ML-r2SCAN predicts that Sc5AsTe4 in C2/m has an enthalpy of formation of -1.39 eV per atom.
ML-HSE06 on a learned potential's paths gives O vacancy hopping in arsenic anhydride in C2/m (ion charge: -2, path: the easiest) an activation energy for migration of 1.00 eV.
an ML model of a dielectric-dependent hybrid + spin-orbit coupling gives the LaScO3/CaSnO3 heterojunction, pseudomorphic on KNb0.5Sb0.5O3(001) (remark: this method failed a lab check) a valence-band edge of LaScO3 above that of CaSnO3 of 0.88 eV.
ML-r2SCAN predicts that amorphous SiO2/HfO2 with a dipole layer of Y oxide (remark: a learned potential made the glass; this method failed a lab check; the HfO2 is largely crystalline) has a gate threshold voltage shift of -0.389 V.
ML-r2SCAN predicts that Sr9Ge4O in I4/m (300 K) has a κL (isotopically pure) of 0.85 W/m·K.
ML-r2SCAN+rVV10 predicts that K2AgAlP2 in Ibam has a compression modulus of 38.8 GPa.
ML-r2SCAN predicts that Ta3Ru in contact with a-Al2O3, interfacial oxygen 7 nm⁻² (remark: a learned potential made the glass) has an unrelaxed work of separation of 2.24 J/m².
an ML model of the study of adsorption in HSE06+D4 (starting from r2SCAN+rVV10's structures) gives a (100)-oriented surface of YPd6Zn5 in Cmmm a HSE06-D4 Ead of H of -0.52 eV.